Estimated by a model fitted to DFT

[ML-r2SCAN+rVV10] film of NaN3(11-20) (R-3m) on AlP(110) (F-43m): work of separation (WoS) = 0.71 J m-2
[ML-r2SCAN+rVV10] Rh(111) deposited on Mg-terminated MgB2(0001) (remark: this method has passed no lab check, and failed one on pairs that react): interfacial cleavage energy = 3.88 J m-2
[ML-r2SCAN+rVV10] Im-3m Mo(110) on P-3m1 SrZn2P2(0001) (remark: this method failed a lab check: work of separation): work of separation (WoS) = 2.52 J m-2
[ML-r2SCAN+rVV10] Al(111) deposited on V-terminated V3Si(001) (remark: this method has passed no lab check, and failed one on pairs that react): interfacial cleavage energy = 3.3 J m-2
[ML-r2SCAN+rVV10] Mo(110) deposited on RhSi(110) (remark: this method has passed no lab check, and failed one on pairs that react): interfacial cleavage energy = 4.04 J m-2
[ML-r2SCAN+rVV10] film of ZrW2(100) (Fd-3m) on TiSe(10-10) (P63/mmc): work of separation (WoS) = 2.98 J m-2
[ML-r2SCAN+rVV10] C2/m TaAs2(20-1) on Ccce AuSn4(010): work of separation (WoS) = 0.99 J m-2
[ML-r2SCAN+rVV10] Ni(001) deposited on W2C(101) (remark: this method has passed no lab check, and failed one on pairs that react): interfacial cleavage energy = 4.52 J m-2